Estimated by a model fitted to DFT

Q: What does ML-r2SCAN+rVV10 give for Pb(100) (Fm3̄m) covered by TiB(001) (Pnma)?
A: The ideal work of separation is 2.1 J/m².

Task: estimate the ML-r2SCAN+rVV10 result for R-3m KSmS2(10-14) on P4/nmm SnO(001).
Answer: ideal work of separation 0.3 J/m²

Q: What does ML-r2SCAN+rVV10 give for a Zr(0001) coating on KBr(110) (remark: this method failed a lab check: a work of adhesion's change between two substrates)?
A: The ideal work of separation is 0.73 J/m².

Task: estimate the ML-r2SCAN+rVV10 result for HfRu(110) (Pm3̄m) covered by NiAs(101̄0) (P6₃/mmc).
Answer: ideal work of separation 2.93 J/m²

Task: estimate the ML-r2SCAN+rVV10 result for YPO₄(100) (I4₁/amd) covered by Sr₂NBr(0001) (R3̄m).
Answer: ideal work of separation 0.27 J/m²

Q: What does ML-r2SCAN+rVV10 give for P41212 SiO2(100) on P21/c Ba3P14(010)?
A: The ideal work of separation is 1.6 J/m².

Task: estimate the ML-r2SCAN+rVV10 result for LaPd₃(110) (Pm3̄m) covered by SmRh(100) (Pm3̄m).
Answer: ideal work of separation 3.51 J/m²

Q: What does ML-r2SCAN+rVV10 give for AlF₃(112̄0) (R3̄c) covered by Na(100) (Im3̄m) (remark: this method failed a lab check: work of separation)?
A: The ideal work of separation is 0.71 J/m².